Sr3Y2LaN6 (C2/m)
functional: ML-DFT-r2SCAN
smallest intraband plasma frequency: 1.56 eV

La2CoFe (Amm2)
functional: ML-DFT-r2SCAN
smallest intraband plasma frequency: 1.64 eV

Sr7CaIn8BAu7 (P4/mmm)
functional: ML-DFT-r2SCAN
smallest intraband plasma frequency: 2.66 eV

AuZr4Se8 (C2/m)
functional: ML-r2SCAN+rVV10
smallest intraband plasma frequency: 1.04 eV

Zn2Ir7 (P-31m)
functional: ML-DFT-r2SCAN
smallest intraband plasma frequency: 4.19 eV

Ba4TmLuSi2O2 (P-62m)
functional: ML-DFT-r2SCAN
smallest intraband plasma frequency: 1.16 eV

Hf2TiCo2Au2As4 (Pmn21)
functional: ML-DFT-r2SCAN
smallest intraband plasma frequency: 0.89 eV

Zr4RuAu (P1)
functional: ML-DFT-r2SCAN
smallest intraband plasma frequency: 1.99 eV

CaSc6Mg (P-6m2)
functional: ML-DFT-r2SCAN
smallest intraband plasma frequency: 1.43 eV

Sr3AgSi3 (C2/m)
functional: ML-DFT-r2SCAN
smallest intraband plasma frequency: 1.14 eV

In2Ni9V (P4/mmm)
functional: ML-DFT-r2SCAN
smallest intraband plasma frequency: 1.95 eV

Rh12InSb3 (P-1)
functional: ML-DFT-r2SCAN
smallest intraband plasma frequency: 2.18 eV

NbPd3Te (Pmmm)
functional: ML-DFT-r2SCAN
smallest intraband plasma frequency: 1.74 eV

CaYAu2 (P4/mmm)
functional: ML-DFT-r2SCAN
smallest intraband plasma frequency: 5.49 eV

Np3Cr21Ge8N8 (P63/mmc)
functional: ML-DFT-r2SCAN
smallest intraband plasma frequency: 0.76 eV

BaHfAs2 (R-3m)
functional: ML-r2SCAN+rVV10
smallest intraband plasma frequency: 1.65 eV

Ti3GaC (Cmcm)
functional: ML-DFT-r2SCAN
smallest intraband plasma frequency: 2.13 eV

Sr2AgIn6 (P21/m)
functional: ML-DFT-r2SCAN
smallest intraband plasma frequency: 3.29 eV

Zr6InSn (P4/mmm)
functional: ML-DFT-r2SCAN
smallest intraband plasma frequency: 3.19 eV

La2YB6 (C2/m)
functional: ML-DFT-r2SCAN
smallest intraband plasma frequency: 2.81 eV

Y2Pt3ZnPb4 (P-4m2)
functional: ML-DFT-r2SCAN
smallest intraband plasma frequency: 3.16 eV

Ca2FeIr3As4 (P-4m2)
functional: ML-DFT-r2SCAN
smallest intraband plasma frequency: 1.46 eV

Sc2RuSi2 (C2/m)
functional: ML-DFT-r2SCAN
smallest intraband plasma frequency: 1.68 eV

Hf5Zr2CrN5 (Pbcm)
functional: ML-DFT-r2SCAN
smallest intraband plasma frequency: 1.57 eV